Machine-learning estimates, not calculations

VH₂ (110) [Fm3̄m]/MoP (101̄0) [P6̄m2] was studied in estimated r²SCAN+rVV10, where its separation work equals 2.7 J/m2.
Within estimated r²SCAN+rVV10, PtSe₂ (0001) [P3̄m1]/Sb₂Te (0001) [P3̄m1] is found to have a separation work of 0.34 J/m2.
Within estimated r²SCAN+rVV10, YIr₂ (110) [Fd3̄m]/GaP (110) [F4̄3m] (remark: this method failed a lab check: work of separation) is found to have a separation work of 3.03 J/m2.
Within estimated r²SCAN+rVV10, LiTl (111) [Pm3̄m]/YH₂ (111) [Fm3̄m] is found to have a separation work of 1.07 J/m2.
LaCuO₃ (011̄2) [R3̄c]/ZnO (112̄0) [P6₃mc] was studied in estimated r²SCAN+rVV10 (remark: this method failed a lab check: work of separation), where its separation work equals 2.48 J/m2.
Within estimated r²SCAN+rVV10, BaCu₂O₂ (100) [I4₁/amd]/MgPSe₃ (0001) [R3̄] is found to have a separation work of 0.6 J/m2.
Within estimated r²SCAN+rVV10, Pnnm NiSb2(110) on Fm-3m Cu(100) is found to have a separation work of 2.4 J/m2.
Within estimated r²SCAN+rVV10, Co₃O₄ (100) [Fd3̄m]/BaCu₂O₂ (001) [I4₁/amd] is found to have a separation work of 2.86 J/m2.